Output of a DFT surrogate (not simulated directly).

At the ML-r2SCAN+rVV10 level, double-layer Ga2SeCd (remark: this method failed a lab check) shows a work of adhesion (Wad) of 0.35 J/m².